A fitted model's guesses for real and hypothetical materials.

ML-r2SCAN+rVV10 run on Sb₂O₃ (antimony(III) oxide) in P3₁12, #151 finished: distance to the next conduction band = 0.16 eV
ML-DFT-r2SCAN run on CaCdOSe in P6₃mc, #186 finished: distance to the next conduction band = 1.21 eV
ML-DFT-r2SCAN run on TiAs₁₂O₂₀ in I23, #197 finished: distance to the next conduction band = 0.00 eV
ML-DFT-r2SCAN run on Li4TiS4 in I-42m finished: distance to the next conduction band = 0.06 eV
ML-r2SCAN+rVV10 run on C6H38B2MgN18 in R-3 finished: distance to the next conduction band = 0.24 eV
ML-DFT-r2SCAN run on Li₂Ta₂(As₂O₇)₃ in P6₃/m, #176 finished: distance to the next conduction band = 0.11 eV
ML-r2SCAN+rVV10 run on NbTeCl₃OF₄ in Cm, #8 finished: distance to the next conduction band = 0.07 eV
ML-DFT-r2SCAN run on Sr₂BaAlO₄F in P-62m, #189 finished: distance to the next conduction band = 0.37 eV
ML-r2SCAN+rVV10 run on C₁₃H₁₀Cl₂O₃ in P-1, #2 finished: distance to the next conduction band = 0.05 eV
ML-r2SCAN+rVV10 run on Rb₂KOCl in P4/mmm, #123 finished: distance to the next conduction band = 1.46 eV
ML-r2SCAN+rVV10 run on KRbLa₂Ag₄Br₁₂ in R3, #146 finished: distance to the next conduction band = 0.14 eV
ML-r2SCAN+rVV10 run on AgSbS₂ (silver antimony sulfide) in C2/c, #15 finished: distance to the next conduction band = 0.10 eV
ML-DFT-r2SCAN run on CsKLi2HfSe4 in P2 finished: distance to the next conduction band = 0.16 eV
ML-DFT-r2SCAN run on Nd₂Hg₃Te₃S₃ in Pnnm, #58 finished: distance to the next conduction band = 0.05 eV
ML-DFT-r2SCAN run on Cs₃GaRu₂O₆ in P-3m1, #164 finished: distance to the next conduction band = 0.08 eV
ML-r2SCAN+rVV10 run on CsGaSe₂ in Pbca, #61 finished: distance to the next conduction band = 0.07 eV
ML-r2SCAN+rVV10 run on C₁₃H₁₁BrO₃S in P-1, #2 finished: distance to the next conduction band = 0.05 eV
ML-r2SCAN+U+rVV10 run on CrSeBr₄ in Pca2₁, #29 finished: distance to the next conduction band = 0.00 eV
ML-r2SCAN+rVV10 run on C₁₈H₁₆W₂S₄ in P2₁/c, #14 finished: distance to the next conduction band = 0.00 eV
ML-r2SCAN+rVV10 run on Ag₈ZrTe₆ in R-3, #148 finished: distance to the next conduction band = 0.26 eV
ML-r2SCAN+rVV10 run on OsOF₄ (osmium oxide tetrafluoride) in P2₁/c, #14 finished: distance to the next conduction band = 0.01 eV
ML-r2SCAN+rVV10 run on K3YSb2 in Ibam finished: distance to the next conduction band = 0.21 eV
ML-r2SCAN+rVV10 run on C₆H₅N₃O in P2₁/c, #14 finished: distance to the next conduction band = 0.00 eV
ML-r2SCAN+rVV10 run on Rb₂NaAlSb₂ in Ibam, #72 finished: distance to the next conduction band = 0.19 eV